According to ML-r²SCAN+rVV10, the TiTe2/1L-BiOBr contact has a work of separation without relaxation of 0.22 J m⁻².

At the ML-r²SCAN+rVV10 level, the Nb(110)/1L-WS2 contact shows a work of separation without relaxation of 1.78 J m⁻².

At the ML-r²SCAN+rVV10 level, the ZrSiTe/1L-MoSSe (S side down) contact shows a work of separation without relaxation of 0.29 J m⁻².

At the ML-r²SCAN+rVV10 level, the 1T-TaS2/1L-h-BN contact shows a work of separation without relaxation of 0.28 J m⁻².

According to ML-r²SCAN+rVV10, the Ag(110)/1L-BiOI contact has a work of separation without relaxation of 0.52 J m⁻².

At the ML-r²SCAN+rVV10 level, the Pb(111)/1L-WSi2N4 contact shows a work of separation without relaxation of 0.31 J m⁻².

According to ML-r²SCAN+rVV10, the Y(0001)/1L-ZrS2 contact has a work of separation without relaxation of 3.01 J m⁻².

At the ML-r²SCAN+rVV10 level, the Mo(111)/1L-WSSe (Se side down) contact shows a work of separation without relaxation of 1.18 J m⁻².

At the ML-r²SCAN+rVV10 level, the ZrC(100)/1L-ZrS2 contact shows a work of separation without relaxation of 0.90 J m⁻².

At the ML-r²SCAN+rVV10 level, monolayer MoSSe (S side down) on In(001) shows a work of separation without relaxation of 0.45 J m⁻².

According to ML-r²SCAN+rVV10, the TiS2/1L-BiOBr contact has a work of separation without relaxation of 0.23 J m⁻².

According to ML-r²SCAN+rVV10, the Ta2Se/1L-HfSe2 contact has a work of separation without relaxation of 0.38 J m⁻².

At the ML-r²SCAN+rVV10 level, the Bi(01-12)/1L-arsenene contact shows a work of separation without relaxation of 0.34 J m⁻².

According to ML-r²SCAN+rVV10, monolayer GaS on Mg(10-10) has a work of separation without relaxation of 0.28 J m⁻².

According to ML-r²SCAN+rVV10, the NiSi2(111)/1L-α-In2Se3 (tetrahedral In down) contact has a work of separation without relaxation of 0.29 J m⁻².

According to ML-r²SCAN+rVV10, the Ru(0001)/1L-GeSe contact has a work of separation without relaxation of 2.51 J m⁻².